Estimated by a model fitted to DFT

1. ZnO (No. 186), Inᵢ diffusion, wurtzite, charge state +3: ML-predicted DFT-r2SCAN migration barrier 0.99 eV
2. ZrO₂ (No. 137), Pdᵢ diffusion, tetragonal, charge state +4: ML-predicted DFT-r2SCAN migration barrier 2.68 eV